Rough figures, taken from calculations and perturbed at random.

If approximate HSE06 is used for V$_{\mathrm{Si}}$-O$_{\mathrm{i}}$ in beta-trisilicon tetranitride (remark: v_Si–O_i(0) can rearrange into a lower defect; v_Si–O_i can rearrange into a lower defect; v_Si can rearrange into a lower defect), the resulting pairing energy (positive means attraction) for neutral pair from neutral constituents is about 2.66 eV.
For the energy per unit area to separate the interface into unrelaxed slabs for the 1L-PdS$_{2}$/In(101) interface, the approximate r2SCAN+rVV10 value is about 1.19 J/m².
With the approximate r2SCAN functional, the work per unit area to separate the interface without relaxation for the amorphous HfSiO$_{4}$/crystalline Mo$_{3}$Pb interface, with 7 interfacial O atoms per nm² (remark: a learned potential made the glass) works out to about 1.15 J/m².
The short answer is that the approximate r2SCAN migration energy (E$_{m}$) for three-dimensional transport for interstitial Ni (Ni$_{\mathrm{i}}$) diffusion in tetragonal strontium titanium oxide (charge state +2) (remark: At the highest saddle the closed shell isn't the lowest electronic state; If the spin changes on the way, to 2 unpaired electrons, the barrier in r2SCAN could be as low as 1.77 eV; If the spin changes on the way, to 2 unpaired electrons, the barrier in HSE06 could be as low as 1.78 eV) is about 2.33 eV.
Evaluating the pairing energy (positive means attraction) for (O$_{\mathrm{As}}$–V$_{\mathrm{As}}$)$^{2+}$ formed from O$_{\mathrm{As}}^{+}$ + V$_{\mathrm{As}}^{+}$ for O on As's site next to a vacancy of As in zinc-blende GaAs (F-43m) (remark: the host may rearrange around O_As–v_As(+2); O_As–v_As can rearrange into a lower defect; v_As can rearrange into a lower defect) with approximate HSE06 gives 0.21 eV.
The approximate HSE06 number for the energy barrier for migration along [0 0 1] of interstitial Au (Au$_{\mathrm{i}}$) diffusion in rutile stannic oxide (charge state +3) is about 1.23 eV.
Note on the Ru grain boundary on (10$\bar{1}$4) with its tightly packed Ru atom replaced by S: segregation energy normalised per defect with approximate r2SCAN is -2.42 eV.
Evaluating the (-/2-) double acceptor level below the conduction band for Hf on Al's site next to Zn on Al's site in wurtzite AlN (P63mc) (remark: at or just beyond a band edge in HSE06) with approximate HSE06 gives about -0.80 eV.
When Hf$_{\mathrm{In}}$-F$_{\mathrm{i}}$ in bixbyite indium sesquioxide (Ia$\bar{3}$) (remark: Hf_In–F_i can rearrange into a lower defect) is treated with approximate HSE06, the (+/0) donor level above the valence band is about 0.77 eV.
For reference, the approximate r2SCAN energy of partitioning from InP into In$_{0.5}$Al$_{0.5}$As for Si in place of Al or In at the interface of In0.5Al0.5As on InP(001) (1.43×10¹⁴ per cm²) is about 0.17 eV.
Method: approximate r2SCAN; property: upper limit of the migration energy for three-dimensional diffusion; structure: Cl migration by the vacancy mechanism in Ga2O3 (C2/m, β-phase, on O's site, paired with a vacancy of O, charge +1); value: about 4.5 eV.
The short answer is that the approximate HSE06 ΔE$_{seg}$ (Si$_{0.25}$Ge$_{0.75}$ bulk → interface) for the Ge/Si$_{0.25}$Ge$_{0.75}$(001) heterojunction with an interfacial Ge or Si atom replaced by Al (at a coverage of 1.59 × 10¹⁴ atoms cm⁻²) (remark: the alloy is an ordered stand-in) is -0.1 eV.
For the Σ17(530) GB of W co-doped with F at interstitial position 1 and S at interstitial position 3 and with its compact W site vacant, we find the approximate r2SCAN (VASP, on a learned potential's structure, coarse mesh) segregation energy normalised per defect to be -3.4 eV.
Modelling B$_{\mathrm{Si}}$-Te$_{\mathrm{Si}}$ in diamond cubic elemental silicon (Fd$\bar{3}$m) with approximate HSE06, one finds that the pairing energy (positive means attraction) for neutral pair from neutral constituents is about 1.5 eV.
Modelling Pb-doped Ta at 700 K with approximate r2SCAN, one finds that the ΔG$_{seg}$ (bulk → GB) is -0.50 eV.
